ML-r²SCAN gives La2ZrS5 (space group Pnma) (remark: without LO-TO splitting) a highest zone-center phonon frequency of 346 cm⁻¹.
ML-r²SCAN+U predicts that Bi2 Ir1 Mn1 O8 (space group Cmmm) (remark: without LO-TO splitting) has a highest zone-center phonon frequency of 656 cm⁻¹.
ML-r²SCAN gives Ti2NbSi2 (space group P4/mbm) (remark: without LO-TO splitting) a highest zone-center phonon frequency of 471 cm⁻¹.
ML-r²SCAN gives LiLaW2O8 (space group P2/c) (remark: without LO-TO splitting) a highest zone-center phonon frequency of 919 cm⁻¹.